Please note that all values here are machine-learned estimates of the indicated method's results, not actual calculations or measurements. Some random noise has been added.

Turning to the Cd_Si–Co_Si center in Si, the ML-estimated HSE pairing energy (positive means attraction) for neutral pair from neutral constituents amounts to about 0.3 eV.
As for an extra platinum atom between lattice sites added to a cluster of four C substituted next to a vacancy in Si-I (remark: all defects neutral), the binding energy of the added interstitial with ML-estimated HSE comes out at about 1.49 eV.
ML-estimated HSE puts the trapping energy (energy released when the neutral cluster binds one more neutral interstitial) for the complex formed when an extra platinum atom between lattice sites joins a monovacancy with three Sn substituted in its first shell in α-germanium at 2.60 eV.
We consider diamond cubic Si (Fd-3m) containing an extra cobalt atom between lattice sites attached to the Al3V cluster, for which the ML-estimated HSE trap binding energy (last interstitial only, all species neutral, positive if trapped) is 2.10 eV.
This section concerns a Hf(Si)-As(Si) pair in silicon-I, whose binding energy of the complex (neutral pair from neutral constituents, positive if bound) in ML-estimated HSE is about 0.92 eV.
For a system consisting of a vacancy of Si next to Re on Si's site in zinc-blende SiGe (F-43m, an ordered alloy), the ML-estimated HSE binding energy (positive if they attract) (between neutral defects) is 0.83 eV.
At the ML-estimated HSE level, the sequential binding energy (energy with which the preformed neutral cluster holds one further neutral interstitial) for the zirconium interstitial trapped by a vacancy decorated with two Te on adjacent substitutional sites in silicon is 2.0 eV.
